Surrogate-model predictions

With ML-HSE06, we obtain for C occupying one N site immediately neighbouring P at a site normally held by N in beta-Si3N4 (P63/m) (remark: shallow levels aren't counted) a (+3/+2) level measured from the valence band maximum of 0.26 eV. With ML-predicted HSE06, we obtain for a nearest-neighbor pair of an extra, interstitial Ni atom and C on the Al site in theta-Al2O3 an energy lowering upon pairing, C_Al(0) + Ni_i(0) → C_Al–Ni_i(0) of 2.01 eV. With estimated HSE06, we obtain for Na substituting for Hf and an extra O atom between lattice sites on neighbouring sites in Hf0.5Zr0.5O2 in hafnia's polar orthorhombic form, with Hf and Zr in alternate (001) planes (remark: shallow levels aren't counted) a 0/-1 level relative to the VBM of 1.23 eV. With estimated HSE06, we obtain for the nearest-neighbour configuration of the Li_i defect and a single Ge atom replacing Si in α-quartz SiO2 a binding energy evaluated at the conduction band's bottom of 2.07 eV. With ML-estimated HSE06, we obtain for the N_Si-V_Si complex in zinc-blende SiGe (an ordered alloy) a pair binding energy (N_Si(+1) + v_Si(-1) → N_Si–v_Si(0)) of 0.78 eV. Calculations on substitutional potassium on the hafnium sublattice next to yttrium replacing a hafnium atom in monoclinic HfO2 with estimated HSE06 yield a binding energy in the neutral charge state of 0.99 eV. Calculations on Be_Ta–V_Ta pair in WC-type TaN with ML-r2SCAN yield an activation energy for migration of 3.01 eV. With ML-HSE06, we obtain for the Y_Ga-Y_Ga complex in wurtzite GaN (P63mc) a binding energy (positive if they attract) (Y_Ga(0) + Y_Ga(0) → Y_Ga–Y_Ga(0)) of -0.11 eV. With ML-HSE06, we obtain for a defect pair of vanadium replacing Si and the Cu interstitial in 4H-silicon carbide (No. 186) an association energy (neutral defects, energy cost of separating the pair) of 2.05 eV. Calculations on a nearest-neighbor pair of a carbon atom occupying an oxygen site and an arsenic atom occupying an oxygen site in monoclinic Ga2O3 with ML-estimated HSE06 (remark: shallow levels aren't counted) yield a thermodynamic charge transition level (+7/+5) from the valence band of 0.83 eV. Calculations on the nearest-neighbour pair of the Sc-on-Al substitution and Na substituting for Al in wurtzite AlN (P63mc) with ML-HSE06 yield a fixed-charge binding energy for Na_Al(0) + Sc_Al(0) → Na_Al–Sc_Al(0) of 0.14 eV. With estimated HSE06, we obtain for Cd substituting for W and a single Sb atom replacing W on neighbouring sites in bulk 2H-WS2 a binding energy with the Fermi level at the conduction band's bottom of -1.27 eV. With estimated r2SCAN, we obtain for interstitially diffusing Pd, q = 0 in zinc-blende AlAs a long-range migration barrier of 0.48 eV. With ML-predicted HSE06, we obtain for Ni on Si's site next to Zn on Si's site in Si-I a stabilization energy of the pair in Ni_Si(+1) + Zn_Si(0) → Ni_Si–Zn_Si(+1) of 1.6 eV. With surrogate HSE06, we obtain for Ni on Ti's site next to Ni on Ti's site in rutile TiO2 a binding energy with the Fermi level at the host's own trapped hole's level of 0.43 eV. Calculations on Fe on Y's site next to interstitial H in bixbyite Y2O3 with estimated HSE06 yield a binding energy (positive if they attract) (between neutral defects) of 3 eV. Calculations on the Si interstitial [+4] in LiTaO3 (R3c) (rhombohedral) with surrogate r2SCAN yield a kinetic barrier to long-range diffusion of 2.46 eV. With ML-predicted HSE06, we obtain for the La_Zn-Fe_i complex in InGaZnO4 (P2/m) (an ordered alloy) (remark: shallow levels aren't counted) a ε(+3/+2) referenced to the valence band edge of 1.27 eV. Calculations on W_Ga bound to a nearest-neighbour Ga vacancy in charge state -2 in GaAs (F-43m) (zinc-blende) with ML-predicted r2SCAN yield an energy barrier for diffusion (excluding formation) of 2.31 eV. Calculations on gallium substituting for phosphorus paired with interstitial lithium in zinc-blende InP with ML-HSE06 yield an energy lowering upon pairing, Ga_P(-1) + Li_i(+1) → Ga_P–Li_i(0) of 0.51 eV. Calculations on the first-neighbour pair formed by the Na_Be substitutional defect and a vacant O site in wurtzite BeO (P63mc) with ML-estimated HSE06 yield a binding energy (attraction positive) for Na_Be(-1) + v_O(+1) → Na_Be–v_O(0) of 2.88 eV. With ML-predicted HSE06, we obtain for a complex of In replacing a Zn atom and interstitial Cr in wurtzite ZnO (remark: shallow levels aren't counted) a ε(+2/+1) − E_V of 1.73 eV. Calculations on the 0 state of Cr_int in LaAlO3 (rhombohedral) with ML-HSE06 yield a hopping barrier for long-range diffusion of 1.33 eV. With ML-predicted HSE06, we obtain for lutetium substituting for molybdenum beside a C_Mo substitution in 2H-MoS2 a binding energy of the neutral pair of 0.82 eV.